Task: estimate the ML-DFT-r2SCAN result for Nb1 O9 P3 [No. 53].
Answer: valence-band hole effective mass 6.3 m_e

Task: estimate the ML-r²SCAN+rVV10 result for Al1 H5 N1 Na1 [No. 61].
Answer: valence-band hole effective mass 1.98 m_e

Task: estimate the ML-r²SCAN+rVV10 result for C10H13N5O4 [No. 4].
Answer: valence-band hole effective mass 10.0 m_e

Task: estimate the ML-DFT-r2SCAN result for strontium zinc oxide [No. 63].
Answer: valence-band hole effective mass 1.69 m_e

Task: estimate the ML-r²SCAN+rVV10 result for Rb2Mg2BiSb [P4mm].
Answer: valence-band hole effective mass 0.58 m_e

Task: estimate the ML-r²SCAN+rVV10 result for KPaZn3InBr14 [Cc].
Answer: valence-band hole effective mass 39 m_e

Task: estimate the ML-r²SCAN+U result for Cu3 O4 Pd1 [No. 65].
Answer: valence-band hole effective mass 1.80 m_e

Q: What does ML-r²SCAN+rVV10 give for Br1 Cs4 H2 I1 [No. 10]?
A: The valence-band hole effective mass is 7.3 m_e.

Q: What does ML-r²SCAN+U give for Cr2 Mn3 O8 [No. 12]?
A: The valence-band hole effective mass is 4.0 m_e.

Task: estimate the ML-DFT-r2SCAN result for Bi1 Cu2 O2 S2 Y1 [No. 99].
Answer: valence-band hole effective mass 1.93 m_e

Q: What does ML-DFT-r2SCAN give for HgAs2 [R3c]?
A: The valence-band hole effective mass is 0.41 m_e.

Task: estimate the ML-r²SCAN+rVV10 result for Ga1 In1 Se3 [No. 12].
Answer: valence-band hole effective mass 0.90 m_e

Task: estimate the ML-r²SCAN+U result for Bi1 Co2 O6 Sc1 [No. 146].
Answer: valence-band hole effective mass 3.8 m_e

Q: What does ML-DFT-r2SCAN give for F7 H1 Rb2 Ti1 [No. 11]?
A: The valence-band hole effective mass is 30.1 m_e.

Q: What does ML-r²SCAN+U give for LiNiSi2O6 [P21/c]?
A: The valence-band hole effective mass is 5.3 m_e.

Task: estimate the ML-r²SCAN+rVV10 result for Am2(CO3)(OH)4 [No. 14].
Answer: valence-band hole effective mass 18.4 m_e

Q: What does ML-DFT-r2SCAN give for sodium yttrium sulfate [No. 82]?
A: The valence-band hole effective mass is 5.5 m_e.

Q: What does ML-r²SCAN+rVV10 give for Al1 As3 Zn3 [No. 5]?
A: The valence-band hole effective mass is 0.42 m_e.

Task: estimate the ML-DFT-r2SCAN result for Be2 Ir1 Mg1 O6 [No. 87].
Answer: valence-band hole effective mass 2.54 m_e

Q: What does ML-r²SCAN+rVV10 give for H24 N22 Te2 [No. 2]?
A: The valence-band hole effective mass is 7.0 m_e.

Q: What does ML-DFT-r2SCAN give for Tl2SrAs2O7 [C2]?
A: The valence-band hole effective mass is 2.66 m_e.

Task: estimate the ML-r²SCAN+rVV10 result for Ca4 N4 Zr1 [No. 2].
Answer: valence-band hole effective mass 2.74 m_e

Q: What does ML-r²SCAN+rVV10 give for niobium dioxide chloride [No. 62]?
A: The valence-band hole effective mass is 2.93 m_e.

Q: What does ML-r²SCAN+rVV10 give for C14H13IN2PdS [No. 2]?
A: The valence-band hole effective mass is 8.3 m_e.

Task: estimate the ML-r²SCAN+rVV10 result for C4H10Hg2O6P2 [No. 14].
Answer: valence-band hole effective mass 2.82 m_e

Q: What does ML-DFT-r2SCAN give for Al2 Ca3 Fe1 Mn2 O11 [No. 2]?
A: The valence-band hole effective mass is 2.59 m_e.

Task: estimate the ML-r²SCAN+U result for Cd1 F4 K2 [No. 12].
Answer: valence-band hole effective mass 4.4 m_e

Task: estimate the ML-DFT-r2SCAN result for As2 Nb1 O10 V1 [No. 85].
Answer: valence-band hole effective mass 4.0 m_e

Q: What does ML-DFT-r2SCAN give for B4 Cu1 O10 Rb6 [No. 1]?
A: The valence-band hole effective mass is 25.3 m_e.

Task: estimate the ML-r²SCAN+rVV10 result for Ag1 Bi1 Cl6 Tl2 [No. 123].
Answer: valence-band hole effective mass 0.47 m_e

Q: What does ML-r²SCAN+U+rVV10 give for CsAgFe2Cl8 [P-1]?
A: The valence-band hole effective mass is 8.0 m_e.

Task: estimate the ML-r²SCAN+rVV10, averaged at 300 K result for Cl6 K3 Sb1 [No. 14].
Answer: ⟨mh*⟩ 7.0 m_e